Predictions of a model fitted to DFT for possibly hypothetical materials (not simulated directly).

When amorphous As78Sr22 oxynitride with 17% N is calculated with ML-HSE06 (remark: a learned potential made the glass), the predicted gap with tail states is 3.67 eV. We ran ML-r²SCAN+D3 on amorphous As0.07Sb0.14S0.79 (remark: a learned potential made the glass) and found that its predicted gap without tail states is 1.71 eV. When amorphous Ga0.47Ge0.38Si0.13As0.02 is calculated with ML-HSE06 (remark: a learned potential made the glass), the predicted gap without tail states is 1.79 eV. We ran ML-HSE06 on amorphous Si0.07As0.13Se0.8 (remark: a learned potential made the glass) and found that its predicted gap without tail states is 2.29 eV.